Estimated by a model fitted to DFT

HfO2 (Pca21), Te migration by the interstitial mechanism, polar orthorhombic, charge +6 by ML-r2SCAN meta-GGA => migration barrier 2.53 eV